Estimates, from a fitted model

Columns: ML-estimated electron effective mass [m₀]; ML-estimated rigidity [GPa]
Cd₁₃Se₉Te₄ 0.106 15.5
Al₂S₄Sr 0.67 25.2
Cd₀.₉₂Ca₀.₂₃In₁.₇Sn₀.₁₅O₄ 0.233 51
CCdN₁₀Zr₆ 0.91 72
Eu₂ZnS₄ (europium zinc sulfide) 0.90 26.6
Cd₀.₉₃Li₀.₀₇Te (cadmium lithium telluride) 0.114 13.2